ML estimates (not simulated directly):

| crystal | method | electron barrier height [eV] |
|---|---|---|
| calcium fluoride (110)/Pt3Sn (111) interface | ML-r2SCAN+rVV10 with HSE06 band edges | 4.92 |
| bismuth oxychloride (001)/iron (110) interface | ML-r2SCAN+rVV10 with HSE06 band edges | -0.15 |
| barium oxide (001)/titanium nitride (001) interface | ML-r2SCAN+rVV10 with HSE06 band edges | 0.32 |
| tantalum pentoxide (100)/lead (001) interface | ML-r2SCAN+rVV10 with HSE06 band edges | 0.40 |
| Cd(0001) on Si3N4(10−10) (β-silicon nitride structure) | ML-r2SCAN+rVV10 with HSE06 band edges | 3.47 |
| Pt(111) on ZrO2-ended BaZrO3(001) (cubic perovskite structure) | ML-r2SCAN+rVV10 with HSE06 band edges | 2.50 |
| tantalum pentoxide (110)/thallium (0001) interface | ML-r2SCAN+rVV10 with HSE06 band edges | 1.62 |
| β-gallia-type gallium oxide (100)/Pt3Sn (111) interface | ML-r2SCAN+rVV10 with HSE06 band edges | 1.05 |
| β-gallia-type alumina (100)/Cu3Au (111) interface | ML-r2SCAN+rVV10 with HSE06 band edges | 3.03 |
| gallium phosphate (01−12)/indium (101) interface | ML-r2SCAN+rVV10 with HSE06 band edges | 2.28 |
| α-silicon nitride-type silicon nitride (0001)/titanium aluminide (101) interface | ML-r2SCAN+rVV10 with HSE06 band edges | 3.61 |
| CuAu(101) on MgWO4(010) (wolframite structure) | ML-r2SCAN+rVV10 with HSE06 band edges | 1.23 |
| lead tungstate (101)/zinc (0001) interface | ML-r2SCAN+rVV10 with HSE06 band edges | 1.79 |
| sodium tantalate (001)/thallium (0001) interface | ML-r2SCAN+rVV10 with HSE06 band edges | 0.10 |
| Cu(111) on AlF3(10−10) (rhombohedral trifluoride structure) | ML-r2SCAN+rVV10 with HSE06 band edges | 2.50 |
| magnesium aluminate (001)/copper (001) interface | ML-r2SCAN+rVV10 with HSE06 band edges | 3.08 |
| Co(0001) on CeO2(110) (fluorite structure) | ML-r2SCAN+rVV10 with HSE06 band edges | 0.79 |
| α-silicon nitride-type silicon nitride (0001)/tin (100) interface | ML-r2SCAN+rVV10 with HSE06 band edges | 4.04 |
| yttrium fluoride (010)/lanthanum (111) interface | ML-r2SCAN+rVV10 with HSE06 band edges | 2.51 |
| Na(110) on V2O5(001) (shcherbinaite structure) | ML-r2SCAN+rVV10 with HSE06 band edges | 0.36 |
| zirconium silicate (100)/gallium (010) interface | ML-r2SCAN+rVV10 with HSE06 band edges | 1.86 |
| yttrium tantalate (010)/copper (001) interface | ML-r2SCAN+rVV10 with HSE06 band edges | 1.03 |
| sodium chloride (110)/CuZn (110) interface | ML-r2SCAN+rVV10 with HSE06 band edges | 2.98 |
| Mg-terminated potassium magnesium fluoride (001)/CuPd (110) interface | ML-r2SCAN+rVV10 with HSE06 band edges | 4.93 |
| lead fluoride (111)/rhodium (111) interface | ML-r2SCAN+rVV10 with HSE06 band edges | 2.69 |
| Fe(110) on Ga2O3(010) (β-gallia structure) | ML-r2SCAN+rVV10 with HSE06 band edges | 0.83 |
| magnesium carbonate (10−14)/platinum (001) interface | ML-r2SCAN+rVV10 with HSE06 band edges | 3.58 |
| β-silicon nitride-type silicon nitride (10−10)/ruthenium aluminide (110) interface | ML-r2SCAN+rVV10 with HSE06 band edges | 3.55 |
| Tl(0001) on LiCl(110) (rock salt structure) | ML-r2SCAN+rVV10 with HSE06 band edges | 3.47 |
| rutile-type germanium dioxide (110)/gallium (010) interface | ML-r2SCAN+rVV10 with HSE06 band edges | 0.62 |
| potassium chloride (001)/scandium trialuminide (111) interface | ML-r2SCAN+rVV10 with HSE06 band edges | 2.63 |
| sodium fluoride (001)/molybdenum (110) interface | ML-r2SCAN+rVV10 with HSE06 band edges | 3.29 |